ordered ZnBr₁.₅Cl₀.₅ [Pmm2, No. 25] | ML-r2SCAN+rVV10 (remark: without LO-TO splitting) | maximum zone-center phonon frequency (no LO-TO splitting) 277 cm^-1
Al₃PdN [P6/mmm, No. 191] | ML-DFT (r2SCAN) (remark: without LO-TO splitting) | maximum zone-center phonon frequency (no LO-TO splitting) 665 cm^-1
GaTe [P-6m2, No. 187] | ML-r2SCAN+rVV10 (remark: without LO-TO splitting) | maximum zone-center phonon frequency (no LO-TO splitting) 276 cm^-1
YZr₃ON₃ [Pm-3m, No. 221] | ML-DFT (r2SCAN) (remark: without LO-TO splitting) | maximum zone-center phonon frequency (no LO-TO splitting) 521 cm^-1